CoTeO3 [P21/c] by ML-r²SCAN+U (remark: without LO-TO splitting) => highest zone-center phonon 748 cm⁻¹
Mg2SrN2 [I4/mmm] by ML-DFT-r2SCAN => mean lattice thermal conductivity with one isotope of each element at 300 K by the Boltzmann equation in r2SCAN 10.1 W/(m K)
PdAs [P6/mmm] by ML-DFT-r2SCAN => shear modulus 26.5 GPa
Nb$_2$TeS$_8$ [I422] by ML-DFT-HSE06 => estimated band gap 0.57 eV
B$_7$GaGe$_8$Te$_{20}$ [P3m1] by ML-DFT-HSE06 => estimated band gap 0.88 eV
ZnAg$_2$I$_4$ [I-42m] by ML-DFT-HSE06 => estimated band gap 3.15 eV
ZrSc$_6$Y$_2$ [P6/mmm], neutral vacant zirconium site ($\mathrm{Va_{Zr}}$), Zr-rich by ML-DFT-r2SCAN => formation energy 2.04 eV
FeIr<sub>2</sub>SiSn [P2<sub>1</sub>, No. 4] by ML-r²SCAN, quasi-harmonic to first order => mean linear thermal expansion at 300 K by r2SCAN 9.0 10⁻⁶/K